orthorhombic Ca3SbAs (Pmmn); ML-HSE; refractive index n: 2.9
trigonal Dy2O2Se (P-3m1); ML-r²SCAN; refractive index n: 2.3